Machine-learning estimates, not calculations

* ferroelectric orthorhombic hafnium(IV) oxide, defect pair of a Lu-for-Hf substitution and a S-for-O substitution: estimated HSE06 (remark: shallow levels aren't counted) (3+/1+) transition level above the valence band 1.61 eV
* α-Al2O3 [R-3c], Mn on Al's site next to interstitial Cu: ML-predicted HSE06 (remark: shallow levels aren't counted) (1−/2−) double acceptor level above the valence band 7.86 eV